- MoHf₄C₃P₂ (P-3m1): ML-DFT (r2SCAN) largest atomic moment 0.42 μB
- Re₇Sr₃P₄ (C2/m): ML-DFT (r2SCAN) interband ε2 (1 eV) 12.8
- Ga₂Se₅ (Pnnm), T = 300 K: ML-r2SCAN+rVV10 lattice thermal conductivity 3.12 W/(m K)
- Mg(0001) bonded to CaTiO₃(001): ML-r2SCAN+rVV10 (remark: this method failed a lab check) contact angle 52 degrees